A fitted model's guesses (not calculations)

formula & functional & remark & result \\
\hline
amorphous Ge20Se67Te13 & ML-HSE06 & a learned potential made the glass & estimated band gap Eg excluding band-tail states 2.10 eV \\
non-crystalline Mg0.67Al0.29Sc0.04O1.16 & ML-HSE06 & a learned potential made the glass & estimated energy gap including band tails 4.57 eV \\
amorphous 90.7SiO$_2$–4.9Y$_2$O$_3$–4.4Ta$_2$O$_5$ (mol%) & ML-HSE06 & a learned potential made the glass & estimated energy gap including band tails 5.63 eV \\
non-crystalline silicon yttrium oxynitride (Y/(Si+Y) = 0.32, N/(N+O) = 0.4) & ML-r2SCAN & a learned potential made the glass & estimated energy gap including band tails 3.52 eV \\
non-crystalline aluminum silicon oxynitride (Si/(Al+Si) = 0.3, N/(N+O) = 0.37) & ML-HSE06 & a learned potential made the glass & estimated energy gap including band tails 4.14 eV \\
amorphous Ge29As9Te62 & ML-r²SCAN+D3 & a learned potential made the glass & estimated band gap Eg excluding band-tail states 0.94 eV \\
amorphous Sb18Ge19Si14Se49 & ML-r²SCAN+D3 & a learned potential made the glass & estimated band gap Eg excluding band-tail states 1.47 eV \\
non-crystalline S0.3Se0.28Si0.17Te0.16Ga0.09 & ML-r²SCAN+D3 & a learned potential made the glass & estimated band gap Eg excluding band-tail states 1.55 eV \\
amorphous Al52Si34Y14 oxynitride with 17% N & ML-HSE06 & a learned potential made the glass & estimated energy gap including band tails 4.59 eV \\
non-crystalline Si0.61La0.39O1.8 & ML-r2SCAN & a learned potential made the glass & estimated energy gap including band tails 4.57 eV \\
non-crystalline La0.48Ta0.27Si0.25O1.89 & ML-HSE06 & a learned potential made the glass & estimated energy gap including band tails 5.29 eV \\
non-crystalline Te0.59Ge0.37Sb0.04 & ML-r²SCAN+D3 & a learned potential made the glass & estimated band gap Eg excluding band-tail states 0.91 eV \\
amorphous Si96Y4 oxynitride with 37% N & ML-HSE06 & a learned potential made the glass & estimated energy gap including band tails 4.49 eV \\
non-crystalline Si0.68Al0.17Ta0.15O1.99 & ML-r2SCAN & a learned potential made the glass & estimated energy gap including band tails 3.87 eV \\
non-crystalline Se0.62Ta0.25As0.13 & ML-r²SCAN+D3 & a learned potential made the glass & estimated band gap Eg excluding band-tail states 1.76 eV \\
non-crystalline Ge0.53Ti0.23Y0.14Ta0.1O1.98 & ML-r2SCAN & a learned potential made the glass & estimated energy gap including band tails 3.42 eV \\